Approximate values from a learned model for real and hypothetical materials

With ML-r²SCAN+rVV10, we obtain for Li2CaTe3H2O12 [P-1, triclinic] a ∂E_g/∂p of 41 meV/GPa.

Calculations on VCrGaSnO6 [P-4m2, tetragonal] with ML-r²SCAN+U yield a ∂E_g/∂p of 0 meV/GPa.

With ML-r²SCAN+U, we obtain for Ca3Al2(SeO3)6 [R-3c] a ∂E_g/∂p of -12 meV/GPa.

Calculations on BaAlON [P21/c] with ML-r2SCAN yield a ∂E_g/∂p of 28 meV/GPa.